Machine-learning estimates, not calculations

compound & functional & remark & work of separation (WoS) [J/m2] \\
\hline
Sr$_{2}$Nb$_{5}$O$_{9}$ (001) (P4/mmm)/InGaSb$_{2}$ (001) (P-4m2) [zincblende (100)] interface & ML-r2SCAN+rVV10 & this method failed a lab check: work of separation & 1.08 \\